| Compound | Method | Remark | Work of separation [J/m²] |
|---|---|---|---|
| Y (0001) coating on Mg<sub>2</sub>SiO<sub>4</sub> (100) | ML-r²SCAN+rVV10 | this method failed a lab check | 1.41 |
| Co (0001) coating on B-terminated TiB<sub>2</sub> (0001) | ML-r²SCAN+rVV10 | this method failed a lab check | 5.01 |
| Re (0001) coating on BaO (001) | ML-r²SCAN+rVV10 | this method failed a lab check | 1.03 |
| Ni (111) coating on Ti-terminated Ti<sub>5</sub>Si<sub>3</sub> (10−11) | ML-r²SCAN+rVV10 | this method failed a lab check | 4.28 |
| Cu<sub>3</sub>Au (111) coating on Mo<sub>2</sub>C (101) | ML-r²SCAN+rVV10 | this method failed a lab check | 3.12 |
| Pt<sub>3</sub>Sn (111) coating on Mo-terminated Mo<sub>2</sub>B (001) | ML-r²SCAN+rVV10 | this method failed a lab check | 4.60 |
| Co (0001) coating on Mo<sub>5</sub>Si<sub>3</sub> (101) | ML-r²SCAN+rVV10 | this method failed a lab check | 4.25 |
| CoAl (110) coating on LaScO<sub>3</sub> (001) | ML-r²SCAN+rVV10 | this method failed a lab check | 1.58 |
| Ni (001) coating on TaB (111) | ML-r²SCAN+rVV10 | this method failed a lab check | 5.01 |
| Ca (111) coating on TiAl-terminated Ti<sub>3</sub>AlC (001) | ML-r²SCAN+rVV10 | this method failed a lab check | 1.59 |
| Sb (0001) coating on NiGe (210) | ML-r²SCAN+rVV10 | this method failed a lab check | 0.95 |
| Os (0001) coating on Ta-terminated ε-TaN-structured TaN (0001) | ML-r²SCAN+rVV10 | this method failed a lab check | 6.59 |
| Ba (110) coating on Ca-terminated CaSnO<sub>3</sub> (010) | ML-r²SCAN+rVV10 | this method failed a lab check | 1.11 |
| Pt(111) on Mo2C(111) (ζ-Fe2N structure) | ML-r²SCAN+rVV10 | this method failed a lab check | 4.08 |
| Ni(001) on MoB(112) (α-MoB structure) | ML-r²SCAN+rVV10 | this method failed a lab check | 4.69 |
| Na(110) on NbN(110) (rock salt structure) | ML-r²SCAN+rVV10 | this method failed a lab check | 1.47 |